{"compound": "barium rhodium phosphide (Ba2RhP)", "space_group": "R3m, No. 160", "method": "ML-r²SCAN+rVV10", "predicted Eg [eV]": 0.0}